{"compound": "Mg2ZnSi3SbAs2", "space_group": "P-1", "system": "P on Si's site, in the growth that favours it most", "method": "ML-r²SCAN+rVV10 with HSE06 band edges", "remark": "further charges may be stable", "E_form (E_F at midgap) [eV]": 1.17}
{"compound": "NiAl(110)/Al-terminated V2AlC(0001) interface", "method": "ML-r²SCAN+rVV10", "remark": "this method failed a lab check", "ideal work of separation [J m⁻²]": 3.08}
{"compound": "melt-quenched amorphous silicon magnesium yttrium oxide (Si0.66Mg0.25Y0.09O1.705)", "method": "ML-r²SCAN with HSE06's shift", "remark": "a learned potential made the glass; this method failed a lab check", "estimated optical band gap (Tauc) [eV]": 6.48}
{"compound": "rhombohedral Al3InTi2(10-14) surface", "space_group": "R-3m, rhombohedral", "method": "ML-r²SCAN", "γ_surf [J m⁻²]": 1.37}
{"compound": "cubic LaSr3Ge4O12", "space_group": "Im-3m, cubic", "method": "ML-r²SCAN", "bulk modulus B [GPa]": 189}
{"compound": "ZnPtF6(01-12) with a PrPt2(100) overlayer", "method": "ML-r²SCAN+rVV10 with HSE06 band edges", "remark": "this method failed a lab check; 4f levels left out", "Schottky barrier to the conduction band [eV]": 0.94}
{"compound": "melt-quenched amorphous aluminum silicon strontium oxide (Al0.58Si0.25Sr0.17O1.54)", "method": "ML-HSE06", "remark": "a learned potential made the glass", "estimated gap with tail states [eV]": 5.32}
{"compound": "amorphous Ti34Se49S17", "method": "ML-r²SCAN+rVV10", "remark": "a learned potential made the glass", "energy of formation [eV atom⁻¹]": -1.16}
{"compound": "monoclinic Nb4Ti3Mg2Ge6O26", "space_group": "P21/c, monoclinic", "method": "ML-r²SCAN", "effective mass (holes) [m_0]": 7.0}
{"compound": "monoclinic SnCdCuO4(010) surface", "space_group": "P21/c, monoclinic", "method": "an ML model of the study of adsorption in HSE06 (starting from r²SCAN's structures)", "DFT-HSE06 adsorption energy of atomic oxygen [eV]": 3.10}
{"compound": "monoclinic WScN3", "space_group": "P21/m, monoclinic", "method": "ML-r²SCAN+rVV10", "bulk modulus B [GPa]": 130}
{"compound": "β-Al1.25In0.5Ga0.25O3/β-Al1.25In0.25Ga0.5O3 on β-Ga2O3(−201)", "method": "an ML model of a dielectric-dependent hybrid + spin-orbit coupling", "remark": "this method failed a lab check", "valence band lineup (β-Al1.25In0.5Ga0.25O3 measured from β-Al1.25In0.25Ga0.5O3) [eV]": 0.24}
{"compound": "melt-quenched amorphous silicon tantalum barium oxide (Si0.7Ta0.25Ba0.05O2.075)", "method": "ML-r²SCAN+rVV10", "remark": "a learned potential made the glass", "Young's modulus (Y) [GPa]": 64}
{"compound": "PtSr deposited on a-SiO2", "method": "ML-r²SCAN", "remark": "a learned potential made the glass; this method failed a lab check", "WF_eff [eV]": 2.94}
{"compound": "triclinic Cu6Cs4O5", "space_group": "P-1, triclinic", "method": "ML-r²SCAN", "direction-averaged coefficient of linear thermal expansion (CLTE) at 300 K [ppm/°C]": 20.9}
{"compound": "tetragonal ZnSiP2(001) surface", "space_group": "I-42d, tetragonal", "system": "from the bulk band edges", "method": "ML-HSE06", "ionisation energy [eV]": 6.17}